Compound & Symmetry & Case & Method & Remark & Result \\
\hline
cubic Ga₄NAs₃ & P-43m & As interstitial migration, path: the easiest & ML-r2SCAN+rVV10 on a learned potential's paths & - & migration barrier 0.73 eV \\
FrH & Fm-3m & (111) surface, from the bulk band edges & ML-HSE06 & - & ionization potential 3.16 eV \\
tetragonal Ti₂RhIr₉ & P4/mmm & - & ML-r2SCAN & - & estimated band gap 0.00 eV \\
amorphous Ge43Si11S46 & - & - & ML-r2SCAN with HSE06's shift & a learned potential made the glass; this method failed a lab check & estimated Tauc gap 0.90 eV \\
Fe4GaB4 & P-4m2 & (112) surface & ML-r2SCAN & - & surface energy 1.89 J/m² \\
Lu₀.₇₈Ca₀.₂₂O₀.₈₁₅N₀.₃₈₃ glass & - & - & ML-r2SCAN+rVV10 & a learned potential made the glass & Young's modulus 105 GPa \\
amorphous As42Y40Mg18 oxide & - & - & ML-r2SCAN & a learned potential made the glass & formation energy -2.86 eV/atom \\
CuNiPdSe4 & Imma & (001) surface & ML-r2SCAN & - & adsorption energy of H by r2SCAN -0.11 eV \\
tetragonal Sc₂CuN₂ & I4/mmm & - & ML-r2SCAN & - & plasma frequency 4.14 eV \\
β-Al0.75Ga1.25O3/β-Al0.25In0.25Ga1.5O3 on β-Al0.25Ga1.75O3(010) & - & - & an ML model of a dielectric-dependent hybrid+SOC & this method failed a lab check & electron barrier from the first layer into the second -0.81 eV \\
monoclinic GaAl₃Te₆ & P2₁ & - & ML-HSE06 & - & estimated band gap 1.88 eV \\
film of tetragonal PdHg(110) on antifluorite potassium sulfide (111) & - & - & ML-r2SCAN+rVV10 with HSE06 band edges & this method failed a lab check & electron barrier 1.56 eV \\
BaN3Co2 & P6/mmm & (21-30) surface & ML-r2SCAN+rVV10 & - & work function 2.49 eV \\
Sc5Ni2Te & Amm2 & - & ML-r2SCAN & - & formation energy -0.56 eV per atom \\
hexagonal Y₃Al₅Si & P-62m & - & ML-r2SCAN & without LO-TO splitting & highest zone-center phonon frequency 383 cm⁻¹ \\
hexagonal YBeNi(10-11) surface & P-6m2 & - & ML-r2SCAN+rVV10 & - & surface energy 1.46 J/m² \\
tetragonal Zn₁₁Se₁₀ & P-4m2 & Fe incorporated on the Zn sublattice (FeZn), under the most favorable growth conditions for the defect & ML-r2SCAN+rVV10 with HSE06 band edges & further charges may be stable & formation energy with Fermi level in mid gap 0.29 eV \\
tantalum carbide (100) contact to monolayer bismuth oxychloride & - & - & ML-r2SCAN+rVV10 & - & unrelaxed work of separation 0.48 J/m² \\
film of cubic LuPd(110) on antifluorite potassium sulfide (110) & - & - & ML-r2SCAN+rVV10 & this method failed a lab check & work of separation 0.87 J/m² \\
monoclinic LaVO₄ & - & Zr incorporated on the La sublattice (Zr_La), under the most favorable growth conditions for the defect & ML-r2SCAN with HSE06 band edges & further charges may be stable & formation energy with Fermi level in mid gap 0.50 eV \\
hexagonal Zr₂ScSi₃Rh₆ & P6mm & - & ML-r2SCAN & - & plasma frequency 3.60 eV \\
orthorhombic TlPd₂F₅ & Imma & - & ML-r2SCAN and HSE06 & - & static dielectric constant 8.8 \\
tungsten mononitride/InGaAs₂(001) & - & - & ML-r2SCAN with HSE06 band edges & this method failed a lab check & electron barrier -0.22 eV \\
P6/mmm YSi2(10-11) on F-43m ZnSe(110) & - & - & ML-r2SCAN+rVV10 with HSE06 band edges & this method failed a lab check & electron barrier 0.87 eV \\
monoclinic Ba₂PdPoO₆ & P2₁/c & V_Ba migration, ion charge: 2, path: the easiest & ML-HSE06 on a learned potential's paths & - & migration barrier 2.38 eV \\
AuCu/gallium phosphide (001) & - & - & ML-r2SCAN & - & interface energy 0.85 J/m² \\
monoclinic Be₂Si₃MoO₁₁ & Cm & - & ML-r2SCAN & - & shear modulus 33.0 GPa \\
cubic Ag₃Sn₂Si₃As₆ & I-43m & As-site vacancy (VAs), under the most favorable growth conditions for the defect & ML-r2SCAN with HSE06 band edges & further charges may be stable & formation energy with Fermi level in mid gap 1.34 eV \\
triclinic Co₃Cr₄(AsO₄)₆(010) surface & P-1 & from the bulk band edges & ML-HSE06 & - & ionization potential 7.52 eV \\
tetragonal Y₂Co(111) surface & I4/mcm & - & ML-r2SCAN & - & work function 2.95 eV \\
SrTiVO5 & C2/c & - & ML-HSE06 & - & estimated band gap 1.74 eV \\
monoclinic HgMnO₃ & P2₁/c & - & ML-HSE06 & - & static dielectric constant 18.5 \\